{"formula": "Zn-Ni compound Zn7Ni", "sg": "P-6m2", "xc": "ML-r²SCAN", "E_f [eV atom⁻¹]": -0.1}